These notes report only estimates from a machine-learned model of what the named methods would give, not calculations or measurements. Some random noise has been added.

The surrogate HSE06 data give the association energy (isolated defects minus complex) for neutral defects for Cl on O's site next to Ru on In's site in bixbyite In2O3 (Ia-3) as about 0.9 eV.
In this work, the binding energy for neutral pair from neutral constituents (energy released on pairing) for the (V_Ga–N_i) defect complex in CuAu-type InGaAs2 (compositionally ordered alloy) at the surrogate HSE06 level is 1.7 eV.
Our surrogate HSE06 estimate of the pair binding energy (neutral defects, positive means attraction) for a defect pair of a La atom occupying a W lattice site and a Te atom occupying a Se lattice site in 2H-tungsten diselenide (P6_3/mmc, no. 194) is 0.34 eV.
For the pair binding energy for neutral pair from neutral constituents (positive = bound) of Mn substituting for La next to N substituting for O in hexagonal lanthanum oxide, surrogate HSE06 yields about 1.9 eV.
